Formula; Symmetry; Case; Theory; Remark; Result
SrZr6GeW3C3; P-6m2; -; ML-r2SCAN; -; Fermi-level density of states 0.450 per eV per atom
TlBiPO4F; Cc; -; ML-r2SCAN; -; vibrational free energy at 50 K 65.5 meV/atom
Y3BeCrS7; P63; -; ML-r2SCAN and HSE06; -; sub-bandgap reflectance 0.192
Ca2ZnPN; P21/m; -; ML-r2SCAN shifted to the HSE06 gap; -; estimated onset energy in excess of the band gap Eg 0.740 eV
TaNbCr2RhW; I4mm; -; ML-r2SCAN; -; ΔHf (incl. SOC) -0.06 eV per atom
PdGaI4; I-4; -; ML-r2SCAN+rVV10 and r2SCAN; -; elastic constant C12 6 GPa
ZrPtF8; Cmc21; at 300 K; ML-r2SCAN+rVV10; -; phonon frequency at which cumulative κ_lat reaches 90% of the total 179 cm⁻¹
Fr4Cr3IO14; C2/m; -; ML-r2SCAN; -; volume magnetization μ0M 0.021 T
Lu3TiO; Pm-3m; -; ML-r2SCAN+rVV10; -; interband ε2 at 1 eV 27.5
Mg2Pt5B; I4mm; -; ML-r2SCAN; -; −ε1/ε2 at 633 nm 0.19
CuInHfTeSe2; Cmcm; -; ML-r2SCAN+rVV10; -; reflectance R(λ_dip) 37.6 %
CuTcO4; P-43m; -; ML-r2SCAN+U; -; energy offset ΔE to the next same-spin valence band 0.004 eV
RbPtIO6; P312; -; ML-r2SCAN; -; vibrational free energy at 1000 K -231 meV/atom
Ba18Zn4Ga2Pt3; P21/c; -; ML-r2SCAN; -; ρ 4.78 g/cm^3
LiPdCd3; Cmcm; -; ML-r2SCAN; -; interband ε2 at 0.75 eV 42.2
SnSr2IrO5; P21/m; -; ML-r2SCAN; -; energy offset of the next same-spin conduction band 0.02 eV
CsInSiO4; R3; -; ML-r2SCAN + SOC; -; spin-orbit-induced spin splitting in the valence band 1.36 meV
ZrCu5; P6/mmm; -; ML-r2SCAN; -; mean imaginary dielectric constant ε₂ due to interband transitions at wavelengths of 800 to 2500 nm 44.9
PtCuSb2; P-3m1; -; ML-r2SCAN; -; DOS at the Fermi level 0.357 per eV per atom
HfOsIrAl; F-43m; -; ML-r2SCAN; -; max. coupling kt² 0.20 %
glassy germanium-arsenic-selenium (8 at.% Ge, 20 at.% As and 72 at.% Se); -; -; ML-r2SCAN+rVV10; a learned potential made the glass; average nearest-neighbor bond length 2.400 angstrom
CePd3O6; Pmc21; -; ML-r2SCAN+U; -; volume per atom 12.2 A^3/atom
RaMn2(PO4)2; R-3; -; ML-r2SCAN+U shifted to the HSE06 gap; -; constringence 60.7
Mg2VPdN; P4/mmm; -; ML-r2SCAN; -; width of the hyperbolic frequency range 0.000 eV